Predictions of a model fitted to DFT

ML-r2SCAN+rVV10 predicts that Cr78Fe22 amorphous alloy (mass density 2.579 g cm⁻³) (remark: a learned potential made the glass) has a Young's modulus E of 183 GPa. ML-HSE06 hybrid DFT predicts that antisite tellurium on the cadmium sublattice in ZnCdTe2 (space group P-4m2, no. 115) (remark: further charges may be stable) has a (0/+1) donor level above the valence band of 0.43 eV. ML-r2SCAN meta-GGA predicts that a TaW2Mo(100) slab (space group Pmma, no. 51) has a surface formation energy of 3.25 J m⁻². ML-HSE06 + SOC predicts that the AlSb/Al0.1875In0.8125As interface, coherently strained to (001)-oriented InAs (remark: this method failed a lab check) has a CBM of the second layer relative to the first layer of -1.13 eV. ML-r2SCAN meta-GGA predicts that CoGa3 on AlAs(110) has an interfacial energy σ of 1.02 J m⁻². ML-r2SCAN+rVV10 with HSE06 band edges predicts that a silicon substitutional on selenium in YPSe3S (space group P-1, no. 2) (in the growth environment that most promotes this defect) (remark: further charges may be stable) has a defect formation energy E^f for a mid-gap Fermi level of 2.96 eV. ML-r2SCAN+U and HSE06 gives NdYMn3BO10 (space group P21/c, no. 14) a static dielectric constant κ of 16.7. ML-RPBE predicts that a PdSi64(100) slab (space group P-43m, no. 215) has a RPBE ΔE_ads(*H) of -0.71 eV. ML-r2SCAN with HSE06 band edges gives La5Si3 on AlGaAs2(001) (remark: this method failed a lab check) an n-type Schottky barrier of 0.52 eV. ML-HSE06 + SOC predicts that the Ga0.5Al0.5N/Ga0.875In0.125N interface, coherently strained to (0001)-oriented GaN (remark: this method failed a lab check) has a VBM of the first layer relative to the second layer of -0.49 eV. ML-r2SCAN meta-GGA gives BaLaF5 (space group Pbcm, no. 57) (calculated at 300 K) a phonon thermal conductivity of the isotopically pure crystal of 1.56 W/mK. ML-r2SCAN meta-GGA predicts that Li2SiH6 (space group P42/mnm) has an effective mass of holes of 0.94 mₑ. ML-r2SCAN+rVV10 predicts that Fe3Cu5B2S10 (space group Aem2) has a mean linear CTE at room temperature of 7.6 ×10⁻⁶ K⁻¹. ML-B3LYP gives RaCu2O4 (space group I41/a, no. 88) a formation energy of -1.23 eV/atom. ML-HSE06 hybrid DFT gives Mn3Nb2O10 (space group P42/mnm, no. 136) an estimated Eg of 0.11 eV. ML-r2SCAN+rVV10 predicts that the SrMnO3(100)/KBiS2(10-14) interface (remark: this method failed a lab check) has an interface separation energy of 1.69 J m⁻².